Surrogate-model predictions

GaAs (space group F-43m), vacancy-assisted Si on As sites (with V_As) carrying total charge 0, zinc-blende; surrogate r2SCAN; migration barrier 2.56 eV
m-ZrO2, Cd in place of one Zr atom next to Nb in place of one Zr atom; estimated HSE06 (remark: shallow levels aren't counted); E(-1/-2) − E_VBM 4.24 eV
zinc-blende ZnS (space group F-43m), Ti at a site normally held by Zn directly beside the Ta_Zn substitutional defect; ML-HSE06; binding energy (positive if they attract) (Ta_Zn(0) + Ti_Zn(0) → Ta_Zn–Ti_Zn(0)) 0.38 eV
monoclinic HfO2, Ta on the Hf site next to interstitial Cr; surrogate HSE06 (remark: shallow levels aren't counted); (+5/+4) level measured from the valence band maximum 0.97 eV
wurtzite AlN (space group P63mc), complex of substitutional Ca on the Al sublattice and an extra, interstitial Na atom; ML-predicted HSE06; complex binding energy, Ca_Al(-1) + Na_i(+1) → Ca_Al–Na_i(0) 0.79 eV
quartz (SiO2) (space group P3221), Al_Si substitutional defect with one Na atom in place of a host Si atom as its nearest neighbour; ML-predicted HSE06; binding energy at E_F = the conduction band's bottom -2.26 eV
cubic Sc2O3, 1NN complex of substitutional Sn on the Sc site with Sn at a site normally held by Sc; surrogate HSE06; complex binding energy with E_F at the conduction band's bottom -0.03 eV
Hf0.5Zr0.5O2 in hafnia's polar orthorhombic form, with Hf and Zr in alternate (001) planes, La at a site normally held by Hf with P occupying one Hf site as its nearest neighbour; estimated HSE06; binding energy (positive if they attract) (La_Hf(-1) + P_Hf(-3) → La_Hf–P_Hf(-4)) 0.07 eV